Estimated by a model fitted to DFT

Compound  Method  Remark  Work of separation per unit area [J/m2]
cubic Ir(110) on hexagonal SrCuAs(11-20)  ML-estimated r2SCAN+rVV10  this method failed a lab check: work of separation  3
cubic Nb3Ge(110) on rhombohedral SrZrN2(10-14)  ML-estimated r2SCAN+rVV10  this method failed a lab check: work of separation  2.1